Output of a DFT surrogate for possibly hypothetical materials.

Calculations on Sc6RuGa2 (Fmmm) with ML-r²SCAN yield a SOC-corrected cohesive energy of 4.43 eV/atom. With ML-r²SCAN, we obtain for LaMnPd3Ru3 (Cmm2) a SOC-corrected cohesive energy of 4.94 eV/atom. With ML-r²SCAN, we obtain for Sc4GeC2Bi (P-6m2) a SOC-corrected cohesive energy of 5.36 eV/atom. Calculations on Y8SiSb5 (Pmma) with ML-r²SCAN yield a SOC-corrected cohesive energy of 4.76 eV/atom. With ML-r²SCAN+rVV10, we obtain for Hg3Te2S (Imm2) a SOC-corrected cohesive energy of 1.81 eV/atom. With ML-r²SCAN, we obtain for Nd2O2S (P-3m1) a SOC-corrected cohesive energy of 6.63 eV/atom. Calculations on Ir6In5Ga2 (P-62m) with ML-r²SCAN yield a SOC-corrected cohesive energy of 4.47 eV/atom. Calculations on CsRbRu2I2O12 (P312) with ML-r²SCAN yield a SOC-corrected cohesive energy of 3.70 eV/atom. Calculations on La2Ir2Pt4Sb (I4/mmm) with ML-r²SCAN yield a SOC-corrected cohesive energy of 5.59 eV/atom. With ML-r²SCAN, we obtain for AuPu(VSe4)2 (C2/m) a SOC-corrected cohesive energy of 3.72 eV/atom. With ML-r²SCAN+rVV10, we obtain for SrPH (R3) a SOC-corrected cohesive energy of 3.54 eV/atom. Calculations on RbKGeSe2S (C2/m) with ML-r²SCAN+rVV10 yield a SOC-corrected cohesive energy of 3.37 eV/atom. Calculations on LaBi2 (Cmmm) with ML-r²SCAN+rVV10 yield a SOC-corrected cohesive energy of 3.60 eV/atom. With ML-r²SCAN+rVV10, we obtain for CaLaAuTe3 (P21/m) a SOC-corrected cohesive energy of 4.20 eV/atom. Calculations on CsYbPtSe3 (Cmcm) with ML-r²SCAN+rVV10 yield a SOC-corrected cohesive energy of 4.09 eV/atom. With ML-r²SCAN, we obtain for Ba2Ag3LiZn4 (Pnnm) a SOC-corrected cohesive energy of 2.24 eV/atom.